Please note that all values here are machine-learned estimates of the indicated method's results, not actual calculations or measurements. Some random noise has been added.

Checked the ML-estimated r2SCAN bulk-to-interface segregation energy for interstitial Ta at the buried interface of Ga (α-gallium)-covered SiGe(110) (remark: an idealized interface) and got -3.3 eV.
Within the ML-estimated r2SCAN approximation, the interface segregation energy (lowest-energy interface site minus semiconductor bulk site) for Ge occupying one Si site at the buried interface of amorphous La2O3-covered Si(001) (remark: an idealized interface; a learned potential made the glass) takes the value -0.1 eV.
The short answer is that the ML-estimated r2SCAN dopant segregation energy (best interface site relative to the semiconductor interior, negative if the interface is preferred) for a single N atom replacing Si at the buried interface of ErBi-covered Si(110) (remark: an idealized interface) is -3.1 eV.
For Ga on the Si sublattice at the interface between YRh2 and Si(001) (remark: an idealized interface), we find the ML-estimated r2SCAN segregation energy (dopant energy at the best interface site minus that inside the semiconductor) to be about -1.5 eV.
Question: For the TiSi/Ge(110) heterointerface hosting the Sn-on-Ge substitution (remark: an idealized interface), what is the interfacial dopant segregation energy in ML-estimated r2SCAN? Answer: -0.26 eV.
